# Surrogate-model predictions for possibly hypothetical materials

amorphous Si42Y35Al15Sr8 oxide by an ML model of a learned potential => specific mass 3.7 g/cm3
germanium-antimony-selenium glass (9 at.% Ge, 19 at.% Sb and 72 at.% Se) by ML-r²SCAN (remark: a learned potential made the glass) => low-frequency dielectric constant 15
barium scandium selenide Ba2Sc2Se5 in #12 by ML-r²SCAN+rVV10 => mean linear CTE at 300 K 13 ×10⁻⁶ K⁻¹
Zn (0001) (P63/mmc) with a V3Sn (100) (Pm-3n) overlayer by ML-r²SCAN+rVV10 (remark: this method failed a lab check) => ideal work of separation (W_sep) 2.5 J m-2
Zn-W-Ge-O glass (cation ratio Zn:W:Ge = 66:22:12) by ML-r²SCAN+rVV10 (remark: a learned potential made the glass) => gravimetric density 5.8 g/cm3
CuZn (110) bonded to NbB (010) (CrB type) by ML-r²SCAN+rVV10 (remark: this method failed a lab check) => separation work 3.6 J m-2
amorphous Sb67Mg33 oxynitride with 39% N by ML-r²SCAN (remark: a learned potential made the glass) => predicted bandgap with tail states 2.0 eV
Si4As3 in #166, As/Si site exchange, charge: 0 by ML-r²SCAN+rVV10 => site-exchange energy for two neighboring atoms 0.6 eV